Estimates for ideal, clean interfaces

Within estimated r²SCAN+rVV10, I4/mmm WSi2(001) on Pnma TiSi(210) is found to have an interfacial work of separation of 2.67 J m⁻².
P63/mmc Ti2GaN(0001) on Pm-3m TmTl(100) was studied in estimated r²SCAN+rVV10, where its interfacial work of separation equals 3.37 J m⁻².
RuAl(110) on B-ended TiB2(0001) (aluminium diboride structure) was studied in estimated r²SCAN+rVV10 (remark: this method has passed no lab check, and failed one on pairs that react), where its interfacial work of separation equals 4.98 J m⁻².
Fm-3m Ag(111) on Im-3m Fe(100) was studied in estimated r²SCAN+rVV10, where its interfacial work of separation equals 2.37 J m⁻².
a cubic LaAlO<sub>3</sub>(110)/Ca<sub>3</sub>AsN(100) stack was studied in estimated r²SCAN+rVV10, where its interfacial work of separation equals 1.11 J m⁻².
Within estimated r²SCAN+rVV10, a MoSi<sub>2</sub>(101)/Ni<sub>3</sub>C(10-14) stack is found to have an interfacial work of separation of 4.59 J m⁻².
an OsP<sub>2</sub>(101)/orthorhombic BaTiO<sub>3</sub>(010) stack was studied in estimated r²SCAN+rVV10, where its interfacial work of separation equals 1.2 J m⁻².
Within estimated r²SCAN+rVV10, a TiAl(110)/IrO<sub>2</sub>(101) stack is found to have an interfacial work of separation of 5.19 J m⁻².
Within estimated r²SCAN+rVV10, I4/mcm Ir3Si(110) on C2/m As2Te3(100) (remark: this method failed a lab check: work of separation) is found to have an interfacial work of separation of 2.86 J m⁻².
Within estimated r²SCAN+rVV10, P63/mmc ZrNi3(10-11) on Pm-3m VIr3(100) is found to have an interfacial work of separation of 5.88 J m⁻².
Pm-3m FeNi3(110) on P63/mmc Pt2B(0001) was studied in estimated r²SCAN+rVV10, where its interfacial work of separation equals 3.71 J m⁻².
a ZrRh<sub>3</sub>(110)/PdCoO<sub>2</sub>(01-12) stack was studied in estimated r²SCAN+rVV10, where its interfacial work of separation equals 2.9 J m⁻².
Pm-3m TbHg(110) on C2/m Ni3Sn4(001) was studied in estimated r²SCAN+rVV10, where its interfacial work of separation equals 2.13 J m⁻².
Within estimated r²SCAN+rVV10, a V<sub>8</sub>N(100)/PtGe<sub>2</sub>(110) stack is found to have an interfacial work of separation of 4.44 J m⁻².
a CaTi<sub>2</sub>O<sub>4</sub>(010)/Ni<sub>3</sub>Si(110) stack was studied in estimated r²SCAN+rVV10, where its interfacial work of separation equals 2.64 J m⁻².
Within estimated r²SCAN+rVV10, a HfMo<sub>2</sub>(100)/Sr<sub>3</sub>Ti<sub>2</sub>O<sub>7</sub>(001) stack (remark: this method failed a lab check: work of separation) is found to have an interfacial work of separation of 2.44 J m⁻².
a Nb<sub>3</sub>Sn(111)/Bi<sub>2</sub>Ru<sub>2</sub>O<sub>7</sub>(111) stack was studied in estimated r²SCAN+rVV10, where its interfacial work of separation equals 4.12 J m⁻².
Within estimated r²SCAN+rVV10, an Ag(100)/Lu<sub>2</sub>Si<sub>2</sub>O<sub>7</sub>(010) stack (remark: this method failed a lab check: work of separation) is found to have an interfacial work of separation of 0.86 J m⁻².
Within estimated r²SCAN+rVV10, Cmcm YSi(010) on P21/m HfSe3(001) (remark: this method failed a lab check: work of separation) is found to have an interfacial work of separation of 1.98 J m⁻².
Fm-3m Li2O(111) on C2/c SrGa4O7(100) was studied in estimated r²SCAN+rVV10, where its interfacial work of separation equals 2.23 J m⁻².
Within estimated r²SCAN+rVV10, AgMg(110) on C-ended Ti3AlC(001) (antiperovskite structure) (remark: this method has passed no lab check, and failed one on pairs that react) is found to have an interfacial work of separation of 2.02 J m⁻².
Within estimated r²SCAN+rVV10, R-3m HgIn(10-14) on P42/nmc HfO2(101) (remark: this method failed a lab check: work of separation) is found to have an interfacial work of separation of 0.63 J m⁻².
a ZrNi<sub>3</sub>(0001)/HfTe<sub>2</sub>(0001) stack was studied in estimated r²SCAN+rVV10, where its interfacial work of separation equals 1.34 J m⁻².
Within estimated r²SCAN+rVV10, a tetragonal MoO<sub>2</sub>(100)/InNbO<sub>4</sub>(110) stack (remark: this method failed a lab check: work of separation) is found to have an interfacial work of separation of 1.18 J m⁻².
Within estimated r²SCAN+rVV10, a Tc(0001)/RuIn<sub>3</sub>(101) stack (remark: this method failed a lab check: work of separation) is found to have an interfacial work of separation of 2.85 J m⁻².
a MoSe<sub>2</sub>(0001)/Ar(111) stack was studied in estimated r²SCAN+rVV10, where its interfacial work of separation equals 0.14 J m⁻².
a Ba<sub>3</sub>V<sub>2</sub>O<sub>8</sub>(0001)/MgAl<sub>2</sub>O<sub>4</sub>(111) stack was studied in estimated r²SCAN+rVV10, where its interfacial work of separation equals 2.3 J m⁻².
Within estimated r²SCAN+rVV10, P-6m2 NbN(10-11) on Cmcm TaB(010) is found to have an interfacial work of separation of 4.28 J m⁻².
a Bi<sub>3</sub>Se<sub>4</sub>(0001)/ZrGe<sub>2</sub>(021) stack was studied in estimated r²SCAN+rVV10, where its interfacial work of separation equals 0.91 J m⁻².
a LaCd(111)/Cr<sub>3</sub>Si(111) stack was studied in estimated r²SCAN+rVV10, where its interfacial work of separation equals 2.93 J m⁻².
a W<sub>5</sub>Si<sub>3</sub>(110)/Zn(0001) stack was studied in estimated r²SCAN+rVV10, where its interfacial work of separation equals 2.84 J m⁻².
Within estimated r²SCAN+rVV10, a Ti<sub>3</sub>B<sub>4</sub>(001)/Ti<sub>2</sub>GaN(0001) stack is found to have an interfacial work of separation of 3.56 J m⁻².